Estimates, from a fitted model

# ML-estimated a lattice parameter [Å]; ML-estimated Debye θ [kelvin]; ML-estimated volume per atom [Å³ per atom]
BaYFe1.74Co2.26O7 (P31c): 4.958, 386, 13.31
Mn0.91Fe0.09CGe (P63/mmc, #194): 3.985, 446, 12.12
KCaAs (P4/nmm, #129): 5.410, 247, 32.2
Sn4Zn5Na2 (R-3m, #166): 4.490, 224, 22.6
Ta0.09Mo0.91S2 (P63/mmc): 3.133, 305, 17.70
TlKO2 (R-3m, #166): 3.516, 287, 15.70
CuTi1.59Sn0.41S4 (Fd-3m, #227): 10.66, 337, 18.56
InNiGe2 (Fm-3m): 5.195, 275, 17.44
HgLi4As2 (R-3m, #166): 4.496, 270, 17.88
ZnSm2O4 (I4/mmm, #139): 3.945, 396, 13.95
SrRhIn4As2 (P4/mmm): 5.306, 214, 23.9
Cs2P12MnSn2Si6 (P-31m): 8.78, 294, 23.3
K0.6Na0.4AgO (I4/mmm, #139): 10.00, 214, 20.0
GeOs2 (P63/mmc): 4.621, 296, 14.13
FeAs2S2 (P63/mmc, #194): 5.265, 332, 17.85
Ca0.1YMn0.9O3 (P63cm): 6.95, 520, 12.42